Learned estimates of DFT results for real and hypothetical materials (not calculations)

We ran ML-HSE06 on a F-on-O substitution in copper stannate (space group C2/m, monoclinic) (remark: further charges may be stable) and found that its transition level above valence band (+1/0) is 2.30 eV.
We ran ML-r2SCAN+rVV10 with HSE06 band edges on a Si-on-Be antisite defect in Hg2BeSiTe4 (space group I-42m, tetragonal) (remark: further charges may be stable) and found that its transition level above valence band (+1/0) is 0.51 eV.
We ran ML-DD-RSH-CAM on an In-on-Cd substitution in HgCd3Se4 (space group Pmn2_1, orthorhombic) (remark: further charges may be stable) and found that its transition level above valence band (+1/0) is 1.56 eV.
When the Ga self-interstitial in In7GaP8 (space group F-43m, cubic) is calculated with ML-r2SCAN+rVV10 with HSE06 band edges (remark: further charges may be stable), the transition level above valence band (+1/0) is 1.43 eV.
When a Cl-on-Se substitution in calcium selenide (space group Fm-3m, cubic) is calculated with ML-r2SCAN+rVV10 with HSE06 band edges (remark: further charges may be stable), the transition level above valence band (+1/0) is 2.94 eV.
When a substitutional P dopant in silicon (space group Fd-3m, cubic) is calculated with ML-DD-RSH-CAM (remark: further charges may be stable), the transition level above valence band (+1/0) is 1.13 eV.
We ran ML-r2SCAN with HSE06 band edges on a Si-on-P substitution in aluminum phosphide (space group F-43m, cubic) (remark: further charges may be stable) and found that its transition level above valence band (+1/0) is 0.34 eV.
When a vanadium-on-Pr antisite defect in monazite-type praseodymium orthovanadate is calculated with ML-r2SCAN with HSE06 band edges (remark: further charges may be stable; 4f levels left out), the transition level above valence band (+1/0) is 2.56 eV.
When O vacancy in LaTlO3 (space group Cmcm) is calculated with ML-HSE06 (remark: further charges may be stable), the transition level above valence band (+1/0) is 1.88 eV.
We ran ML-HSE06 on a vacancy on the Mo sublattice in WMo3Se8 (space group P-6m2, hexagonal) (remark: further charges may be stable) and found that its transition level above valence band (+1/0) is 0.11 eV.
When a Cl-on-O substitution in ordered inverse spinel zinc orthotitanate is calculated with ML-HSE06 (remark: further charges may be stable), the transition level above valence band (+1/0) is 3.58 eV.
When H in an interstitial position in hafnium diselenide (space group P-3m1, trigonal) is calculated with ML-HSE06 (remark: further charges may be stable), the transition level above valence band (+1/0) is 1.05 eV.
When the As self-interstitial in AlGaAs2 (space group P6_3mc, hexagonal) is calculated with ML-DD-RSH-CAM (remark: further charges may be stable), the transition level above valence band (+1/0) is 0.73 eV.
We ran ML-HSE06 on a Cl-on-O substitution in CuNb3O8 (space group P2_1/c, monoclinic) (remark: further charges may be stable) and found that its transition level above valence band (+1/0) is 1.16 eV.
We ran ML-DD-RSH-CAM on Fe on Li's site in Li3BO3 (space group P21/c) (remark: further charges may be stable) and found that its transition level above valence band (+1/0) is 7.19 eV.
We ran ML-r2SCAN with HSE06 band edges on an As-on-Si substitution in silicon carbide (space group P3m1, trigonal) (remark: further charges may be stable) and found that its transition level above valence band (+1/0) is 2.73 eV.
When the W self-interstitial in W2MoSe6 (space group P-6m2, hexagonal) is calculated with ML-HSE06 (remark: further charges may be stable), the transition level above valence band (+1/0) is 1.10 eV.
We ran ML-HSE06 on Ho on Ca's site in Ca2Si (space group Pnma) (remark: further charges may be stable; 4f levels left out) and found that its transition level above valence band (+1/0) is 0.71 eV.
We ran ML-HSE06 on a Na-on-S antisite defect in NaBa3RuS6 (space group R-3c, rhombohedral) (remark: further charges may be stable) and found that its transition level above valence band (+1/0) is 1.09 eV.
When a F-on-Se substitution in Ag2MnGeSe4 (space group I-4, tetragonal) is calculated with ML-r2SCAN with HSE06 band edges (remark: further charges may be stable), the transition level above valence band (+1/0) is 0.92 eV.
When interstitial O in AcVO4 (space group I41/a) is calculated with ML-HSE06 (remark: further charges may be stable), the transition level above valence band (+1/0) is 1.10 eV.
When a Si-on-Ga substitution in GaAlO3 (space group R32, rhombohedral) is calculated with ML-r2SCAN with HSE06 band edges (remark: further charges may be stable), the transition level above valence band (+1/0) is 5.99 eV.
We ran ML-r2SCAN+rVV10 with HSE06 band edges on a F-on-Se substitution in tungsten diselenide (space group P6_3/mmc, hexagonal) (remark: further charges may be stable) and found that its transition level above valence band (+1/0) is 0.70 eV.
We ran ML-HSE06 on a La-on-Pb substitution in Pb3ZrTi2O9 (space group Pmm2, orthorhombic) (remark: further charges may be stable) and found that its transition level above valence band (+1/0) is 2.98 eV.